Crystal & Symmetry & Functional & Valence spin splitting [meV] \\
\hline
Sr3Y2Al2CO11 & P-1 & ML-r²SCAN + SOC & 0.00 \\
C5H8LiNO4 & P1 & ML-r²SCAN + SOC & 0.01 \\
Sr2ScGaO5 & Imma & ML-r²SCAN + SOC & 0.00 \\
CaAgSb & Pcca & ML-r²SCAN + SOC & 0.00 \\
RbYAs2O7 & P2_1/c & ML-r²SCAN + SOC & 0.00 \\
NaYZn2S4 & P-3m1 & ML-r²SCAN + SOC & 0.00 \\
defect chalcopyrite zinc aluminum telluride & - & ML-r²SCAN + SOC & 0.10 \\
LaY2GaO6 & P1 & ML-r²SCAN + SOC & 8.60 \\
C12H17NO4 & C2/c & ML-r²SCAN + SOC & 0.00 \\
C8Br8Cl4O2 & P-1 & ML-r²SCAN + SOC & 0.00 \\
Rb2TlScF6 & C2 & ML-r²SCAN + SOC & 1.51 \\
FrPbCl3 & Pm-3m & ML-r²SCAN + SOC & 0.00 \\
Ce6Gd6CrMoO24 & C2 & ML-r²SCAN + SOC & 3.93 \\
InBi2N3 & Cmc2_1 & ML-r²SCAN + SOC & 10.32 \\
Sr3Si4As6 & P2_1 & ML-r²SCAN + SOC & 4.71 \\
AlNb(PO4)2(SO4) & Cc & ML-r²SCAN + SOC & 0.04 \\
AgAuI2Br2 & C2/c & ML-r²SCAN + SOC & 0.00 \\
K9Rb3Sr2F16 & P-1 & ML-r²SCAN + SOC & 0.00 \\
ZnFeSb2H8C4 & P2_1 & ML-r²SCAN + SOC & 17.73 \\
SrAu2(CrO4)4 & Fddd & ML-r²SCAN + SOC & 0.00 \\
CuAu2(SO4)4 & P1 & ML-r²SCAN + SOC & 6.95 \\
Hg13H12Br4O2 & P2_1/m & ML-r²SCAN + SOC & 0.00 \\
Cs3KAg2As2 & P1 & ML-r²SCAN + SOC & 3.34 \\